Crystal; Symmetry; Case; Theory; Remark; Result
YYbS3; C2/m, No. 12; N_S center; ML-r²SCAN+rVV10 with HSE06 band edges; further charges may be stable; trap level Et − Ev (-1/0) 0.65 eV
cubic NiMnSb(110)/rock-salt MgO(100), fit 2; -; -; ML-r²SCAN+rVV10 with HSE06 band edges; this method failed a lab check; n-type Schottky barrier 3.78 eV